Values estimated by a neural network (not calculations):

ML-r²SCAN and HSE06 run on CaTl2Te2 (#166) finished: static k value = 18.2
ML-r²SCAN+rVV10 run on ZnGa2Te4(100) [I-4] on a W(110) [Im-3m] substrate (remark: this method failed a lab check) finished: work of separation per unit area = 2.02 J m⁻²
ML-DFT-r2SCAN run on interface between LuB2 and AlGaAs2(001) finished: interfacial energy σ = 0.77 J m⁻²
ML-r²SCAN+rVV10 run on CS(10-11) surface (#166) finished: ionisation energy = 6.17 eV
ML-r²SCAN+rVV10 run on CsRb2V3Ag6O12 (P-1) finished: formation energy = -1.65 eV per atom
ML-DFT-r2SCAN run on ZnHfSi(110) surface (#139) finished: E_ads(H) from r2SCAN = -0.31 eV
ML-r²SCAN+rVV10 run on C4H14F4N2O2Sb (#2) finished: formation energy = -0.83 eV per atom
ML-DFT-r2SCAN run on Pr7Si7NiSn7C(201) surface (#8) finished: WF = 3.89 eV
ML-r²SCAN+rVV10 with HSE06 band edges run on I4/mmm TiAl3(001) on P21/c XeF3(11-1) (remark: this method failed a lab check) finished: Schottky barrier height for electrons = 1.36 eV
ML-DFT-r2SCAN run on Al2InNi5(110) surface (#65) finished: surface energy γ = 1.86 J m⁻²
ML-DFT-r2SCAN run on ZnSr2SeO6 (#166), Zn–Sr exchange defect, charge: 0 finished: energy cost of swapping two nearby atoms = 3.55 eV
ML-r²SCAN with HSE06's shift run on amorphous 53SiO2–27BaO–20ZrO2 (mol%) (remark: a learned potential made the glass; this method failed a lab check) finished: estimated Tauc band gap = 5.79 eV
ML-r²SCAN+rVV10 run on Au(111) [Fm-3m] on a TiTc(111) [Pm-3m] substrate (remark: this method failed a lab check) finished: work of separation per unit area = 3.67 J m⁻²
ML-r²SCAN+rVV10 run on B(11-20) [R-3m] on a SrNiF6(10-10) [R-3m] substrate (remark: this method failed a lab check) finished: work of separation per unit area = 3.28 J m⁻²
ML-r²SCAN with HSE06 band edges run on interface between Ti3Pd5 and CdSe(0001) (remark: this method failed a lab check) finished: Schottky barrier height for electrons = -0.37 eV
ML-r²SCAN+rVV10 run on amorphous 58Al2O3-42La2O3 (mol%) (remark: a learned potential made the glass) finished: elastic modulus (E) = 98 GPa
ML-r²SCAN+rVV10 run on bilayer MnAs2Se4 (remark: this method failed a lab check) finished: separation energy per unit area = 0.307 J m⁻²
ML-r²SCAN with hybrid band edges run on a-In0.7La0.3O0.91N0.39 in contact with GaN (remark: a learned potential made the glass; this method failed a lab check) finished: electron tunneling barrier = -0.95 eV
ML-DFT-HSE06 run on BeLi2SiS4 (#82), silicon-on-sulfur antisite (Si_S) (remark: further charges may be stable) finished: (0/+) donor level above the valence band = 1.92 eV
ML-r²SCAN+rVV10 run on Bi3Ag3MnNa2Rb2 (#12) finished: formation energy = -0.25 eV per atom
ML-r²SCAN+rVV10 run on Be2PN3 (#44) finished: bulk modulus = 242 GPa
ML-DFT-r2SCAN run on Mg10Zr5ScAl6 (P63/mcm), (10-12) surface finished: WF = 3.68 eV
ML-r²SCAN+rVV10 run on amorphous As22Ga11Se67 (remark: a learned potential made the glass) finished: per-atom formation energy = -0.15 eV per atom
ML-r²SCAN with HSE06's shift run on amorphous 44BaO–37SiO2–19CaO (mol%) (remark: a learned potential made the glass; this method failed a lab check) finished: estimated Tauc band gap = 5.46 eV